Estimates for ideal, clean interfaces

P6/mmm BaAg5(10-10) on P4/nmm PrSF(001); ML-estimated r2SCAN+rVV10 (remark: this method failed a lab check: work of separation); work of separation 0.97 J/m2